Estimates, from a fitted model

For each compound: ML-estimated atomic volume [Å³]; ML-estimated formation enthalpy [eV/atom]; ML-estimated thermal conductivity λ [W/(m K)]; ML-estimated Debye temperature [kelvins]
YTe₁₃ is 34 -0.21 4.35 161
GaH₆CTlO₅Cl is 12.0 -1.1 0.80 250
K4Mn3H12 is 13.9 -0.22 3.18 358
Sm₃InO is 23 -1.5 18.6 259
In₁₉H₂₄N₁₀CoS₂ is 15.2 -0.13 2.38 234
GaB₅H₅Br₃N is 16.2 -0.49 1.64 201
Cs₂NaYbCl₆ is 30 -2.5 0.98 185
FeC₃BrNO₃ is 18.1 -0.70 3.39 238
Ca₃LaMnCrO₈ is 12.3 -3.0 1.89 488
Au2B2La is 16.2 -0.44 19.2 266
EuMn₃Zn₄O₁₂ is 10.3 -2.0 3.12 508
Rb₂V₂WO₉ is 16.3 -2.4 1.30 292
LuIn₂ is 24 -0.49 22.0 195
Rb₂Zn₃As₄H₄O₁₂ is 15.0 -1.5 1.10 260
SnS0.75O1.25 is 16.4 -1.4 9.6 331
Eu₂₁Zn₄Bi₁₈ is 34 -1.0 1.11 159
V₀.₉Ir₀.₁Te is 22 -0.51 1.91 223
Cd₂V₂Se₃O₁₅ is 13.9 -1.4 1.90 310
BaTlPO₄ is 16.9 -2.6 1.36 244
TiGeO4 (I41/amd) is 10.8 -2.6 6.4 614
Li₃Al₂As₃O₁₂ (P2₁/c) is 10.4 -2.3 4.18 600
Te2Au2O7 is 13.7 -0.69 3.89 264
Ba₃NdB₃O₉ is 14.5 -3.2 1.66 348
BeNb₂O₆ is 10.7 -2.9 3.73 578